Surrogate-model predictions

1. SiC (P63mc), Ti_Si–V_Si pair, q = -2, 4H: estimated r2SCAN energy barrier for diffusion (excluding formation) 3.99 eV